Estimates from a network trained on simulations for known or invented materials

1. AlSb/MgS1−xTex (x = 0.4375) heterojunction, strained to InAs (110): ML-HSE06 + spin-orbit coupling (remark: this method failed a lab check) electron barrier from the first layer into the second -0.20 eV
2. ordered Ga0.6Al0.4N (C2): ML-r2SCANh energy of formation -1.05 eV per atom